compound & space group & system & theory & remark & ionization energy [eV] \\
\hline
HfAs$_{2}$O$_{7}$ & P$\bar{1}$, No. 2 & (001) surface plane, from the bulk band edges & ML-r²SCAN & - & 8.91 \\
ZnSbPS & R3m, No. 160 & (11$\bar{2}$0) surface plane, from the bulk band edges & ML-HSE & - & 5.10 \\
Mo$_{2}$SrO$_{6}$ & C2/m, No. 12 & (001) surface plane, from the bulk band edges & ML-HSE & - & 3.25 \\
VScCa$_{2}$O$_{6}$ & P2$_{1}$/c, No. 14 & (111) surface plane, from the bulk band edges & ML-HSE & - & 7.53 \\
In$_{3}$AgP$_{2}$Se$_{2}$ & P$\bar{4}$m2, No. 115 & (114) surface plane, from the bulk band edges & ML-HSE & - & 5.64 \\
ZrY$_{2}$Se$_{5}$ & Pnma, No. 62 & (110) surface plane, from the bulk band edges & ML-r²SCAN+rVV10 & - & 5.45 \\
TiAl$_{2}$S$_{5}$ & Cmcm, No. 63 & (011) surface plane, from the bulk band edges & ML-HSE & - & 6.51 \\
Y$_{2}$Te$_{3}$ & Pnma, No. 62 & (001) surface plane, from the bulk band edges & ML-HSE & - & 4.77 \\
Ba2MgF6 & P-3m1 & (0001) surface, from the bulk band edges & ML-r²SCAN & - & 7.58 \\
CrMn$_{2}$AsO$_{6}$ & P2$_{1}$/c, No. 14 & (101) surface plane, from the bulk band edges & ML-HSE & - & 6.49 \\
VLiSi$_{2}$O$_{6}$ & P2$_{1}$/c, No. 14 & (021) surface plane, from the bulk band edges & ML-r²SCAN+U & - & 5.93 \\
AgErBaSe$_{3}$ & Cmcm, No. 63 & (001) surface plane, from the bulk band edges & ML-HSE & 4f levels left out & 4.95 \\
PbH$_{2}$Cr$_{4}$O$_{14}$ & P2$_{1}$/c, No. 14 & (100) surface plane, from the bulk band edges & ML-HSE & - & 8.69 \\
Ti$_{2}$Gd$_{2}$O$_{7}$ & C2/m, No. 12 & (110) surface plane, from the bulk band edges & ML-r²SCAN & - & 7.01 \\
Sc$_{3}$YAs$_{4}$S$_{12}$ & P$\bar{1}$, No. 2 & (01$\bar{2}$) surface plane, from the bulk band edges & ML-HSE & - & 6.38 \\
Zn$_{3}$USc$_{2}$Sr$_{12}$O$_{21}$ & P$\bar{1}$, No. 2 & (011) surface plane, from the bulk band edges & ML-r²SCAN & - & 4.15 \\